Machine-learning estimates, not calculations

When Al on Hf's site next to As on O's site in monoclinic HfO2 (P21/c) is calculated with surrogate HSE06 (remark: shallow levels aren't counted), the (6+/4+) defect level above the top of the valence band is 0.96 eV. When diffusion of interstitial Al in zincblende ZnTe (q=+3) is calculated with surrogate r²SCAN, the migration barrier is 1.06 eV. We ran surrogate r²SCAN on vacancy-mediated Zn diffusion on the C sublattice in 3C-SiC (q=0) and found that its migration barrier is 5.57 eV. We ran ML-HSE06 on substitutional Te on the As site adjacent to substitutional Ba on the Ga site in zincblende GaAs and found that its binding energy of the complex (neutral pair from neutral constituents, positive if bound) is 1.48 eV. We ran ML-estimated HSE06 on substitutional Si on the O site adjacent to substitutional P on the La site in hexagonal La$_2$O$_3$ (P-3m1) and found that its binding energy of the complex (E$_F$ at the CBM, positive if bound) is 0.96 eV. We ran estimated HSE06 on substitutional Mg on the Ge site adjacent to substitutional B on the Ge site in rutile GeO$_2$ (remark: shallow levels aren't counted) and found that its (2-/3-) defect level above the top of the valence band is 1.99 eV. We ran ML-estimated r²SCAN on diffusion of interstitial B in rhombohedral LiTaO$_3$ (q=-1) and found that its migration barrier is 1.35 eV. When substitutional Zn on the Si site adjacent to substitutional S on the O site in α-quartz SiO$_2$ is calculated with ML-predicted HSE06, the binding energy of the complex ((S$_{O}$-Zn$_{Si}$)$^{2-}$ formed from S$_{O}^{0}$ + Zn$_{Si}^{2-}$, positive if bound) is 0.81 eV.